Estimates, from a fitted model

Each compound, then its ML-estimated α_L [10⁻⁶/K]
Fe$_2$Ag$_2$Te$_6$H$_4$O$_{17}$: 15.6
Na8CeTe6 [R-3]: 25.7
TiMo$_2$NiC$_2$: 7.3
TiYInC: 10.0
Li$_{11}$WAu$_3$O$_{13}$: 21.2
La5P3: 11.1
SiAl$_6$La$_{10}$: 11.6
H$_{0.5}$V$_{0.92}$P$_{0.08}$O$_2$: 12.4
Ti$_3$Si$_{0.09}$Ge$_{0.91}$C$_2$: 8.6
Y$_2$Pb$_2$S$_7$: 13.5
Ga$_{0.49}$Ge$_{0.51}$: 13.1
Pt0.2Pd0.8: 11.1
Pd$_6$As [No. 166]: 13.2
Nb$_{4.53}$Co$_{8.47}$: 8.8
AlAgSiS4: 8.3
Tb$_{0.04}$Y$_{0.96}$B$_2$: 8.4
Li$_{0.7}$Na$_{2.3}$YCl$_6$: 31.9
Si$_2$As$_3$Au: 7.4
HgBiBr4: 32.4
Ir$_{0.91}$Re$_{0.09}$ [No. 194]: 6.1
Ca$_5$P$_3$O$_{12.025}$F$_{0.98}$H$_{0.02}$: 13.3
K2NaIn0.9Ce0.1F6: 25.2
Gd$_2$Fe$_2$Bi$_4$Br$_2$O$_{11}$: 11.5
Mo$_{0.03}$W$_{0.97}$C: 4.1
IrO(MnO$_4$): 7.5
Ga$_6$Mn: 16.0
Sm$_2$PdO$_4$: 9.8
CdH$_2$: 25.0
YB$_{5.1}$Ta$_{0.6}$: 5.9
Ni$_3$N$_2$: 12.2
Mg$_2$PHS$_5$: 14.4
TbBe$_{13}$: 8.7